Estimates for ideal, clean interfaces

- I4/mmm TaNi2(112) on Fm-3m Ir(100): estimated r2SCAN+rVV10 ideal work of separation 5.47 J/m²